| Formula | Symmetry | System | Functional | Remark | Result |
|---|---|---|---|---|---|
| AsOBr (001) | Pmmn, orthorhombic | - | ML-r2SCAN+rVV10 | - | ionization potential 6.48 eV |
| CdCa3Se4 | P-43m, cubic | - | ML-HSE06 hybrid DFT | - | formation enthalpy -1.63 eV/atom |
| Cd7Sn8Hg16GeTe32 | P2_1/c, monoclinic | - | ML-r2SCAN meta-GGA | - | shear modulus G 12.0 GPa |
| Sr15SnO4F24 (010) | Cm, monoclinic | - | ML-r2SCAN meta-GGA | - | surface energy γ 0.54 J/m2 |
| Rh | Fm-3m, cubic | single silver impurity atom | ML-r2SCAN meta-GGA | - | enthalpy of solution from the pure element 1.13 eV |
| CdZn26O27 | F-43m | (110) surface | ML-r2SCAN meta-GGA | - | ionization potential 6.07 eV |
| Na2BrCl | P4/mmm | - | ML-r2SCANh | without LO-TO splitting | top zone-centre optical mode 199 1/cm |
| Zr6Si2SnSb9 | Immm, orthorhombic | - | ML-r2SCAN meta-GGA | - | formation enthalpy -0.60 eV/atom |